crystal; theory; remark; n-SBH [eV]
P4/nmm WO3(001) contacted by R-3m PdCoO2(01-12); ML-r2SCAN+rVV10 with HSE06 band edges; this method failed a lab check; -0.57
R-3m BaGeF6(11-20) contacted by Fm-3m LaS(100); ML-r2SCAN+rVV10 with HSE06 band edges; this method failed a lab check; 0.76
P-31c Ti3O(0001) on F-43m GaAs(110), fit 3; ML-r2SCAN+rVV10 with HSE06 band edges; this method failed a lab check; 0.49
Ia-3 In2O3(100) contacted by Fm-3m NbN(100); ML-r2SCAN+rVV10 with HSE06 band edges; this method failed a lab check; -0.35
R-3m NiBr2(0001) contacted by P6/mmm HfB2(0001); ML-r2SCAN+rVV10 with HSE06 band edges; this method failed a lab check; 1.31
Pm-3m PrCd(100) on R-3m NaInS2(10-14); ML-r2SCAN+rVV10 with HSE06 band edges; "this method failed a lab check; 4f levels left out"; 0.09
Fm-3m NaF(100) contacted by P2_1/c MoO2(10-1); ML-r2SCAN+rVV10 with HSE06 band edges; this method failed a lab check; 4.70
P-4m2 Ga2AsP(100) [zincblende (110)] contacted by Fm-3m Pt(100); ML-r2SCAN+rVV10 with HSE06 band edges; this method failed a lab check; 1.00